# Surrogate-model predictions for materials that may not exist (not calculations)

Compound	Symmetry	Method	Interband imaginary permittivity ε″ at 1.5 eV
BaRhCuSn	R3m	ML-r²SCAN	12.6